Machine-learning estimates, not calculations

a CaAg(001) (Cmcm)/LaCu₂(101̄0) (P6/mmm) stack was studied in surrogate r2SCAN+rVV10, where its separation work equals 2.14 J/m^2.

Within surrogate r2SCAN+rVV10, an As(0001) (R3̄m)/AlInN₂(010) (Pmc2₁) [wurtzite (10-10)] stack (remark: this method failed a lab check: work of separation) is found to have a separation work of 1.02 J/m^2.

Within surrogate r2SCAN+rVV10, a Pd₂Si(101̄0) (P6̄2m)/SbI₃(101̄1) (R3̄) stack (remark: this method failed a lab check: work of separation) is found to have a separation work of 1.12 J/m^2.

Within surrogate r2SCAN+rVV10, a Ru(101̄0) (P6₃/mmc)/Ca₂SnO₄(101) (Pbam) stack (remark: this method failed a lab check: work of separation) is found to have a separation work of 1.55 J/m^2.

Within surrogate r2SCAN+rVV10, a LiI(110) (Fm3̄m)/BAs(110) (F4̄3m) stack is found to have a separation work of 0.26 J/m^2.

Within surrogate r2SCAN+rVV10, a NbGe₂(101̄1) (P6₂22)/TiC(100) (Fm3̄m) stack is found to have a separation work of 2.05 J/m^2.

P63/mmc Ru(10-10) on R-3m RbTbS2(10-11) was studied in surrogate r2SCAN+rVV10 (remark: this method failed a lab check: work of separation), where its separation work equals 1.38 J/m^2.

Within surrogate r2SCAN+rVV10, an YNi₂(100) (Fd3̄m)/TaN(100) (Fm3̄m) stack is found to have a separation work of 2.4 J/m^2.